A machine-learned model estimated all of the following values to approximate the stated functional; they are not calculations or measurements. Some random noise has been added.

Checked the ML-predicted DFT-HSE06 binding energy (drop in energy from two distant neutral defects to one neutral pair) for a pair of adjacent defects in 1L-WSe$_2$ comprising the Si-on-Se substitution and Ca at a site normally held by W and got 0.84 eV.
The table lists the ML-predicted DFT-r2SCAN segregation energy (best interface site versus semiconductor bulk, negative values favour pile-up) for an extra Hf atom between lattice sites at the junction of Ta and Si(110) (remark: an idealized interface) as -3.27 eV.
With ML-predicted DFT-r2SCAN, the interfacial work of separation (both surfaces relaxed, impurity retained by the one that binds it more strongly) for an interface holding H at a coverage of 0.40 ML between RuAl(110) and NbB(111) (remark: not checked against measurements) is 2.77 J/m^2.
Property: defect-pair binding energy (all species neutral, positive for attraction); system: the Te vacancy paired with substitutional Sb on the Mo site at nearest-neighbour distance in 1L-MoTe$_2$; ML-predicted DFT-HSE06 value: about 1.99 eV.
According to ML-predicted DFT-HSE06, the binding energy of the complex (positive = bound) for neutral defects for the Br_P–Co_i center in 3C-gallium phosphide equals about 0.7 eV.
For interstitial C next to interstitial N in diamond-cubic Ge (Fd-3m), the binding energy (positive if they attract) (between neutral defects) at the ML-predicted DFT-HSE06 level of theory is 2.4 eV.
For the binding energy (positive if they attract) (between neutral defects) for aluminum-site silver complexed with aluminum-site phosphorus in rhombohedral LAO, the ML-predicted DFT-HSE06 value is 4.8 eV.
Checked the ML-predicted DFT-HSE06 sequential binding energy (energy with which the preformed neutral cluster holds one further neutral interstitial) for an extra Mo atom between lattice sites added to the vacancy-dopant cluster Be3V in Ge and got 2.40 eV.
With exchange and correlation described by ML-predicted DFT-HSE06, the Eb for neutral defects (positive = bound) for Ru on Al's site next to interstitial Co in α-Al2O3 (R-3c) is 2.3 eV.
The binding energy (positive if they attract) (between neutral defects) for a vacancy of O next to Sc on Sn's site in rutile SnO2 (P42/mnm), according to ML-predicted DFT-HSE06, is 2.5 eV.
Property: E_bind (isolated defects minus complex) for neutral pair from neutral constituents; system: a defect pair of substitutional Ba and Mo at an interstitial site (Ba_Si–Mo_i) in elemental silicon-I; ML-predicted DFT-HSE06 value: 2.75 eV.
For a system consisting of an overlayer of RuAl(110) on W$_2$C(101) with 10.6 atoms/nm² of Ti at the buried interface (remark: not checked against measurements), the ML-predicted DFT-r2SCAN relaxed adhesion energy (work per area to split the interface, minimized over which surface keeps the impurity) is 3.7 J/m^2.
